OK so Zn2Sr3 has an ML-estimated isotropic shear modulus of 9.2 GPa.
For KTmSe1.4S0.6: ML-estimated band gap ≈ 3.4 electronvolts